# Estimates from a network trained on simulations (not simulated directly)

* AsTeO4Br (P21), (20-1) surface: ML-DFT (r2SCAN) IP 7.33 eV
* H3 K1 Na6 Po3 Sb1(112) slab (P4/mbm): ML-r²SCAN+rVV10 IP 3.24 eV
* Ag1 Br6 Er1 Fr2(102) slab (Fddd): ML-r²SCAN+rVV10 (remark: 4f levels left out) IP 6.07 eV
* Ga3 O12 Rh5(001) slab (C2/c): ML-DFT (r2SCAN) IP 5.32 eV
* As3 K1 Si2(331) slab (C2/c): ML-r²SCAN+D4 IP 4.24 eV
* Al1 Ca1 F5(110) slab (C2/c): ML-r²SCAN+rVV10 IP 9.15 eV
* SnSe (Pnma), (100) surface: ML-r²SCAN+D4 IP 4.67 eV
* Cr2 Na3 P3 S12(010) slab (P2₁/c): ML-DFT (r2SCAN) IP 5.44 eV